Surrogate-model predictions for known or invented materials (not simulated directly).

With ML-r2SCAN+rVV10, we obtain for a (001)-oriented surface of PtSiSeO<sub>2</sub> [C2/m, #12] (from the bulk band edges) a valence band maximum below the vacuum level of 5.94 eV.